# Surrogate-model predictions for known or invented materials (not simulated directly)

## Ni₂CuAl (P-3m1, #164)
ML-r²SCAN results
free-carrier plasma frequency: 5.67 eV

## germanium-arsenic-tellurium-sulfur glass (26 at.% Ge, 10 at.% As, 10 at.% Te and 54 at.% S)
ML-r2SCAN+rVV10 results
remark: a learned potential made the glass
volumetric mass density: 3.28 g/cm3

## PtS2 (R-3m), Cl on S's site
ML-DD-RSH-CAM results
remark: further charges may be stable
acceptor level (0/1-) above Ev: 1.83 eV

## Ca₂MgO₃ (P-3m1, #164), N replacing O (NO), in the growth that favours it most
ML-r2SCAN with HSE06 band edges results
remark: further charges may be stable
defect formation enthalpy with the Fermi energy at midgap: 1.08 eV